Estimated by a model fitted to DFT

At the ML-estimated r2SCAN+rVV10 level, tetragonal LaOF(001) covered by rhombohedral CuAlO$_2$(01$\bar{1}$2) shows a work of separation of 1.12 J/m².
According to ML-estimated r2SCAN+rVV10, wurtz-stannite AgCd$_2$GaS$_4$(110) covered by orthorhombic InPO$_4$(010) has a work of separation of 0.65 J/m².
At the ML-estimated r2SCAN+rVV10 level, cubic BaF$_2$(111) covered by cubic MgPd(100) (remark: this method failed a lab check: work of separation) shows a work of separation of 0.64 J/m².
At the ML-estimated r2SCAN+rVV10 level, perovskite YScO$_3$(110) covered by orthorhombic Fe$_3$Al$_2$Si$_4$(010) (remark: this method failed a lab check: work of separation) shows a work of separation of 1.85 J/m².
According to ML-estimated r2SCAN+rVV10, fcc Cu(111) covered by orthorhombic ScGe(111) has a work of separation of 2.48 J/m².
At the ML-estimated r2SCAN+rVV10 level, tetragonal W$_2$B(101) covered by orthorhombic PdGe(011) shows a work of separation of 3.54 J/m².
According to ML-estimated r2SCAN+rVV10, P-62m Pd2Si(10-10) on R-3m HgIn(10-14) has a work of separation of 2.09 J/m².
At the ML-estimated r2SCAN+rVV10 level, NaCl-type ThSe(100) covered by hexagonal Dy(10$\bar{1}$0) shows a work of separation of 1.36 J/m².